Machine-learning estimates, not calculations

Task: estimate the ML-estimated r2SCAN+rVV10 result for the AgAlO2 (10-10)/BaSnO3 (110) interface.
Answer: work of separation 1.04 J/m²